Output of a DFT surrogate for materials that may not exist:

La<sub>3</sub>Pt<sub>7</sub>Au<sub>2</sub> in R-3m, #166 by ML-r²SCAN → predicted band gap 0.0 eV
Si0.90625Sn0.09375/InP on AlP(001) by ML-HSE06+SOC (remark: this method failed a lab check) → hole barrier from the first layer into the second 0.2 eV
Ca15Ba6Sb4As2Te12 in C2/m, (401) surface by ML-r2SCAN+rVV10 → ionization energy 3.9 eV
GaSb<sub>0.875</sub>As<sub>0.125</sub>–In<sub>0.3125</sub>Ga<sub>0.6875</sub>As<sub>0.5</sub>Sb<sub>0.5</sub> heterointerface on a (001) InP substrate by ML-HSE06+SOC (remark: this method failed a lab check) → electron barrier from the first layer into the second -0.4 eV
O<sub>9</sub>H<sub>16</sub>B<sub>9</sub>CoP<sub>2</sub> in Pm, #6 by ML-r2SCAN+rVV10 → electron effective mass 13 electron masses
Al<sub>0.8125</sub>In<sub>0.1875</sub>As–GaSb<sub>0.5</sub>As<sub>0.5</sub> heterointerface on a (001) GaAs substrate by ML-HSE06+SOC (remark: this method failed a lab check) → electron barrier from the first layer into the second 0.1 eV
YIn<sub>2</sub>P<sub>3</sub> in Cmc2<sub>1</sub>, #36 by ML-TASK → predicted band gap 1.9 eV
MgAgSi in P-6m2, #187 by ML-r²SCAN → shear modulus 34 GPa